| Compound | Space group | Case | Functional | Result |
|---|---|---|---|---|
| cubic HfO₂(111)/ZnSe(110) heterointerface | - | - | ML-r²SCAN+rVV10 with HSE06 band edges | E_v(HfO₂) - E_v(ZnSe) -2.13 eV |
| Ba4PtO6 | R-3c | (01-12) surface, from the bulk band edges | ML-r2SCAN meta-GGA | ionization potential 1.87 eV |
| (01-12) AgY₆₄ surface | R-3m | - | ML-r2SCAN meta-GGA | workfunction 3.13 eV |
| La₆MgGa₃Co₃Si₂ | Cm | - | ML-DFT (PBEsol) | bulk resistivity at room temperature 201 μΩ-cm |